Output of a DFT surrogate for real and hypothetical materials (not first-principles results).

compound; symmetry; system; method; work function [eV]
Co3 Rh1; I4/mmm; (001)-oriented surface; ML-r²SCAN; 4.5